Estimates from a network trained on simulations for real and hypothetical materials (not first-principles results).

At the ML-HSE06 hybrid DFT level, AgMgScF6 (P-31c) shows a predicted band gap of 5.23 eV.
According to ML-DD-RSH-CAM with spin-orbit coupling, KZnBrF₂ (#2) has a predicted band gap of 7.82 eV.